Values estimated by a neural network for possibly hypothetical materials (not simulated directly):

Within ML-r²SCAN+D3, amorphous Ge19Sb17Ga5Se59 (remark: a learned potential made the glass) is found to have an estimated gap without tail states of 1.63 eV. Within ML-HSE, a-Mg33.3Ti11.1O55.6 (remark: a learned potential made the glass) is found to have an estimated gap with tail states of 4.45 eV.